According to ML-r²SCAN, a ScAl3 contact to ZnTe(110) has an interfacial energy per unit area (γ_int) of 0.6 J m⁻².
At the ML-r²SCAN level, a ReB2 contact to BeTe(110) shows an interfacial energy per unit area (γ_int) of 2.8 J m⁻².
At the ML-r²SCAN level, a HfGa2 contact to AlGaSb2(001) shows an interfacial energy per unit area (γ_int) of 1.0 J m⁻².
According to ML-r²SCAN, an Y3Au2 contact to ZnO(000-1) has an interfacial energy per unit area (γ_int) of -5.2 J m⁻².
According to ML-r²SCAN, a RuO2 contact to AlGaN2(000-1) has an interfacial energy per unit area (γ_int) of -2.4 J m⁻².
According to ML-r²SCAN, a TiZn3 contact to AlAs(001) has an interfacial energy per unit area (γ_int) of 0.7 J m⁻².
At the ML-r²SCAN level, an Yb contact to GaN(000-1) shows an interfacial energy per unit area (γ_int) of 0.0 J m⁻².
According to ML-r²SCAN, ZrC on ZnO(0001) has an interfacial energy per unit area (γ_int) of -3.6 J m⁻².
According to ML-r²SCAN, an Y3Au2 contact to GaN(000-1) has an interfacial energy per unit area (γ_int) of 0.1 J m⁻².
At the ML-r²SCAN level, PdPb2 on AlGaN2(0001) shows an interfacial energy per unit area (γ_int) of 1.5 J m⁻².
At the ML-r²SCAN level, a LaSi contact to AlAs(110) shows an interfacial energy per unit area (γ_int) of -0.4 J m⁻².
According to ML-r²SCAN, a TaPd2 contact to InAlAs2(001) has an interfacial energy per unit area (γ_int) of 0.7 J m⁻².
According to ML-r²SCAN, a Mg5Ga2 contact to 4H-SiC(000-1) has an interfacial energy per unit area (γ_int) of 1.3 J m⁻².
According to ML-r²SCAN, TaRh3 on InAlAs2(110) has an interfacial energy per unit area (γ_int) of 0.7 J m⁻².
According to ML-r²SCAN, NbSn2 on AlGaN2(10-10) has an interfacial energy per unit area (γ_int) of 1.6 J m⁻².
According to ML-r²SCAN, a CrB contact to InGaAs2(110) has an interfacial energy per unit area (γ_int) of 2.1 J m⁻².
At the ML-r²SCAN level, a LaGa2 contact to AlSb(110) shows an interfacial energy per unit area (γ_int) of 0.2 J m⁻².
According to ML-r²SCAN, an ErSb contact to AlSb(001) has an interfacial energy per unit area (γ_int) of 0.7 J m⁻².
According to ML-r²SCAN, a CoPt contact to AlGaN2(10-10) has an interfacial energy per unit area (γ_int) of 2.2 J m⁻².
At the ML-r²SCAN level, a La3In contact to AlGaN2(000-1) shows an interfacial energy per unit area (γ_int) of -0.3 J m⁻².
At the ML-r²SCAN level, a Ta5B6 contact to BeTe(001) shows an interfacial energy per unit area (γ_int) of 2.0 J m⁻².
At the ML-r²SCAN level, a Nb contact to diamond(110) shows an interfacial energy per unit area (γ_int) of 2.9 J m⁻².
According to ML-r²SCAN, a PtGa2 contact to AlGaAs2(001) has an interfacial energy per unit area (γ_int) of 0.9 J m⁻².
According to ML-r²SCAN, a ZrGe contact to ZnO(0001) has an interfacial energy per unit area (γ_int) of -2.8 J m⁻².